# Machine-learning estimates

CrGe11O25 (space group P1), neutral O vacancy, O-rich by ML-r2SCAN → defect formation energy 1.87 eV
CaPtSi (space group Pnma), neutral Ca vacancy, Ca-rich by ML-r2SCAN → defect formation energy 2.84 eV